ML-DFT (r2SCAN) gives Li12TeSeO12 [P21] a hole mass of 9 m_e.